Task: estimate the ML-r2SCAN+rVV10 result for a film of hexagonal Hf5Si3 (0001) on rhombohedral YOF (0001) (remark: this method failed a lab check).
Answer: ideal work of separation 0.86 J/m²

Task: estimate the ML-r2SCAN result for the Va_Pd⁰ defect in Rh4Pd5Si4 (I4/m) (Pd-rich).
Answer: formation energy E_f 1.31 eV